Estimates for ideal, clean interfaces

Calculations on I4/mcm AgAuF4(100) on I4/mmm Sr2TiO4(001) with ML-r2SCAN+rVV10 yield a work of separation of 0.91 J/m².

Calculations on V₂GaC (101̄0) (P6₃/mmc) on a Cr₃C₂ (101) (Pnma) substrate with ML-r2SCAN+rVV10 yield a work of separation of 4.49 J/m².

With ML-r2SCAN+rVV10, we obtain for ZrTe₃ (001) (P2₁/m) on a Ti (101̄1) (P6₃/mmc) substrate a work of separation of 2.61 J/m².

With ML-r2SCAN+rVV10, we obtain for MoC (101̄0) (P6̄m2) on a Rb₂PtS₂ (011) (Immm) substrate (remark: this method failed a lab check: work of separation) a work of separation of 0.65 J/m².

Calculations on Os (101̄1) (P6₃/mmc) on a TaSi₂ (0001) (P6₄22) substrate with ML-r2SCAN+rVV10 yield a work of separation of 5.78 J/m².

Calculations on YSi₂ (101̄0) (P6/mmm) on a Ge (111) (Fd3̄m) substrate with ML-r2SCAN+rVV10 (remark: this method failed a lab check: work of separation) yield a work of separation of 1.38 J/m².

With ML-r2SCAN+rVV10, we obtain for MoO₂ (101) (P4₂/mnm) on a Ga (001) (Cmce) substrate a work of separation of 1.33 J/m².

Calculations on NbB₂ (101̄1) (P6/mmm) on a Co (111) (Fm3̄m) substrate with ML-r2SCAN+rVV10 yield a work of separation of 4.3 J/m².

Calculations on Pt₅Se₄ (001) (P2₁/c) on a Hf₅Ge₃ (101̄0) (P6₃/mcm) substrate with ML-r2SCAN+rVV10 yield a work of separation of 3.27 J/m².

With ML-r2SCAN+rVV10, we obtain for Sb₂Te (0001) (P3̄m1) on a MgCl₂ (0001) (P3̄m1) substrate (remark: this method failed a lab check: work of separation) a work of separation of 0.18 J/m².

With ML-r2SCAN+rVV10, we obtain for YSi₂ (103) (I4₁/amd) on an IrGe₄ (101̄0) (P3₁21) substrate a work of separation of 1.78 J/m².

With ML-r2SCAN+rVV10, we obtain for Fe (111) (Im3̄m) on a Lu (0001) (P6₃/mmc) substrate a work of separation of 4.03 J/m².